Rough figures, taken from calculations and perturbed at random.

Our approximate HSE06 estimate of the binding energy (positive if they attract) (F_O(+1) + Ga_Zn(+1) → F_O–Ga_Zn(+2)) for a complex of F substituting for O and Ga substituting for Zn in wurtzite zinc oxide (P6₃mc, No. 186) is about -0.7 eV.
As for a complex of Mg substituting for Al and Mg substituting for Al in θ-alumina (C2/m, No. 12), the binding energy (positive if they attract) (Mg_Al(-1) + Mg_Al(-1) → Mg_Al–Mg_Al(-2)) with approximate PBE0 comes out at -0.81 eV.
The approximate HSE06 functional places the binding energy (positive if they attract) (Fermi level at mid-gap) for a complex of Ti substituting for Hf and Zr substituting for Hf in monoclinic hafnium oxide at 0.1 eV.
For a complex of Be substituting for Si and P substituting for Si in 4H-silicon carbide, we find the approximate HSE06 binding energy (positive if they attract) (Fermi level at the conduction band's bottom) to be 1.41 eV.
For reference, the approximate HSE06 binding energy (positive if they attract) (Al_Ga(0) + Sc_Ga(0) → Al_Ga–Sc_Ga(0)) for Al on Ga's site next to Sc on Ga's site in wurtzite GaN (P63mc) is 0.0 eV.
Note on a complex of C substituting for Al and C substituting for Al in alpha-alumina (remark: the host may rearrange around C_Al–C_Al(0); C_Al–C_Al(0) may not be converged): binding energy (positive if they attract) (Fermi level at mid-gap) with approximate HSE06 is about 4.07 eV.
Turning to a complex of In substituting for Hf and the H interstitial in baddeleyite-type hafnium oxide, the approximate HSE06 binding energy (positive if they attract) (In_Hf(-1) + H_i(+1) → In_Hf–H_i(0)) amounts to about 0.3 eV.
Going by approximate r2SCAN, the binding energy (positive if they attract) (Y_La(0) + O_i(0) → Y_La–O_i(0)) for a complex of Y substituting for La and an O interstitial in hexagonal lanthanum oxide (P3̄m1, No. 164) should be about 0.59 eV.
Turning to a complex of the H interstitial and the H interstitial in sphalerite zinc telluride, the approximate HSE06 binding energy (positive if they attract) (Fermi level at the valence band's top) amounts to about 0.65 eV.
For a system consisting of a complex of Sn substituting for In and a vacant O site in bixbyite indium oxide (Ia3̄, No. 206), the approximate r2SCAN binding energy (positive if they attract) (Sn_In(+1) + v_O(+2) → Sn_In–v_O(+3)) is about -0.72 eV.
Density functional theory with approximate HSE06 puts the binding energy (positive if they attract) (Sr_Hf(0) + W_Hf(+2) → Sr_Hf–W_Hf(+2)) for a complex of Sr substituting for Hf and W substituting for Hf in ordered Hf₀.₅Zr₀.₅O₂ (Pc, No. 7, ordered alloy phase) (remark: the host may rearrange around Sr_Hf–W_Hf(+2)) at about 0.44 eV.
Next is a complex of C substituting for N and a vacant O site in sinoite (disilicon dinitride oxide), where approximate HSE06 puts the binding energy (positive if they attract) (Fermi level at the valence band's top) at 0.06 eV.
[approximate r2SCAN] The binding energy (positive if they attract) (Al_Ge(-1) + F_i(-1) → Al_Ge–F_i(-2)) for Al on Ge's site next to interstitial F in diamond-cubic Ge (Fd-3m) is about -0.14 eV.
The approximate HSE06 data give the binding energy (positive if they attract) (Fermi level at the conduction band's bottom) for a carbon–silicon divacancy in 4H-silicon carbide (remark: v_Si(-4) may not be converged; v_Si can rearrange into a lower defect) as 2.5 eV.
